{"formula": "Cr₂MgSe₄", "sg": "No. 12", "case": "selenium-on-magnesium antisite defect (SeMg)", "xc": "ML-r²SCAN with HSE06 band edges", "remark": "further charges may be stable", "transition level above valence band (0/-1) [eV]": 1.16}
{"formula": "Cd₄OS₃", "sg": "No. 31", "case": "holmium-on-cadmium substitution (HoCd)", "xc": "ML-HSE06", "remark": "further charges may be stable; 4f levels left out", "transition level above valence band (+1/0) [eV]": 1.78}
{"formula": "SrCaSi (001)/ZrSe₃ (001)", "xc": "ML-r²SCAN+rVV10 with HSE06 band edges", "valence offset (film less substrate) [eV]": 0.43}
{"formula": "Fm-3m MgSe(100) on P42/mnm ZnF2(100)", "xc": "ML-r²SCAN+rVV10", "remark": "this method failed a lab check", "work of separation [J/m²]": 0.91}
{"formula": "CaPb2SnBr8", "sg": "P2/m", "xc": "ML-r²SCAN+rVV10", "formation energy [eV/atom]": -1.27}
{"formula": "glassy W₂₄.₅₃Sc₀.₇₆O₇₄.₇₂", "xc": "ML-r²SCAN with HSE06's shift", "remark": "a learned potential made the glass; this method failed a lab check", "estimated Tauc gap [eV]": 3.95}
{"formula": "glassy Si₂₈.₉Mg₁₄.₂O₂₆.₇N₃₀.₂", "xc": "ML-r2SCAN", "remark": "a learned potential made the glass", "static dielectric constant": 8.6}
{"formula": "tungsten(VI) dioxydibromide", "sg": "No. 26", "case": "bromine-on-oxygen antisite defect (BrO)", "xc": "ML-r²SCAN+rVV10 with HSE06 band edges", "remark": "further charges may be stable", "transition level above valence band (+1/0) [eV]": 1.73}
{"formula": "BaCr₂F₈", "sg": "No. 71", "xc": "ML-r²SCAN+U and HSE06", "electronic permittivity": 2.39}
{"formula": "glassy La₂₁.₈Si₁₅.₂O₆₃", "xc": "an ML model of a learned potential", "density [g/cm³]": 4.95}
{"formula": "VCu2Zn", "sg": "P4/nmm", "case": "(100) surface", "xc": "ML-r2SCAN", "work function [eV]": 4.08}
{"formula": "Se₆Sr₅U", "sg": "No. 63", "xc": "ML-r²SCAN+rVV10", "bulk modulus [GPa]": 48.1}
{"formula": "Y₅(IO₃)₄F·2H₂O", "sg": "No. 79", "xc": "ML-r²SCAN+rVV10", "bulk modulus [GPa]": 63}
{"formula": "WP₂ (010)/LaNi₂ (110)", "xc": "ML-r²SCAN+rVV10", "remark": "this method failed a lab check", "work of separation [J/m²]": 2.95}
{"formula": "antimony in silver at 550 K", "xc": "ML-r2SCAN", "free energy of segregation to grain boundaries [eV]": -0.17}
{"formula": "two-layer HfSiTe", "xc": "ML-r²SCAN+rVV10", "remark": "this method failed a lab check", "work of separation [J/m²]": 0.442}
{"formula": "a-Zn₀.₇Al₀.₃O₁.₁₅/Si interface", "xc": "ML-r²SCAN with hybrid band edges", "remark": "a learned potential made the glass; this method failed a lab check", "electron barrier [eV]": -0.25}
{"formula": "Mg3Zr8Sc3ZnCu2", "sg": "P4/mmm", "xc": "ML-r2SCAN", "plasma frequency [eV]": 2.42}
{"formula": "Sc₃Si₅ on an AlGaN₂ (0001) substrate", "xc": "ML-r²SCAN with HSE06 band edges", "remark": "this method failed a lab check", "electron barrier [eV]": 1.63}
{"formula": "Y10Co3HC2O2", "sg": "F-43m", "xc": "ML-r2SCAN", "resistivity at 300 K [μΩ cm]": 168}
{"formula": "SnS₂ monolayer contacted by 1T-TaSe₂", "xc": "ML-r²SCAN+rVV10", "unrelaxed work of separation [J/m²]": 0.24}
{"formula": "KPt₂Zn₄", "sg": "No. 123", "xc": "ML-r2SCAN", "estimated band gap [eV]": 0.00}
{"formula": "CdDyInTe₄", "sg": "No. 82", "xc": "ML-r²SCAN+rVV10", "formation energy [eV/atom]": -0.81}
{"formula": "GaPdPtSr", "sg": "No. 160", "xc": "ML-HSE06", "estimated band gap [eV]": 0.00}
{"formula": "Bi₂In₄S₉ (100)/Li₂O (111)", "xc": "ML-r²SCAN+rVV10", "remark": "this method failed a lab check", "work of separation [J/m²]": 0.21}
{"formula": "HfSe₂ monolayer contacted by Td-WTe₂", "xc": "ML-r²SCAN+rVV10 with HSE06 band edges", "remark": "this method failed a lab check", "electron barrier [eV]": 0.22}
{"formula": "Ca₂In", "sg": "No. 62", "case": "(302) surface", "xc": "ML-RPBE", "adsorption energy of OH by RPBE [eV]": -2.18}
{"formula": "SrZnAs2O7", "sg": "P21/c", "xc": "ML-r2SCAN", "static dielectric constant": 8.3}
{"formula": "amorphous SiO₂/HfO₂ gate stack with 50% Ge–50% Rb oxide dipole layer", "xc": "ML-r2SCAN", "remark": "a learned potential made the glass; this method failed a lab check; the HfO2 is largely crystalline", "threshold shift [V]": -1.088}
{"formula": "F₅MnRu", "sg": "No. 15", "xc": "ML-r²SCAN+U", "electron effective mass [m_e]": 6.3}
{"formula": "Be₃Cs₄H₁₀", "sg": "No. 64", "case": "hydrogen monovacancy (VH)", "xc": "ML-r²SCAN with HSE06 band edges", "remark": "further charges may be stable", "transition level above valence band (0/-1) [eV]": 4.59}
{"formula": "Ca₂PbSe₄Sr", "sg": "No. 123", "xc": "ML-r²SCAN+rVV10", "mean lattice thermal conductivity with one isotope of each element at 300 K by the Boltzmann equation in r2SCAN [W/(m K)]": 4.1}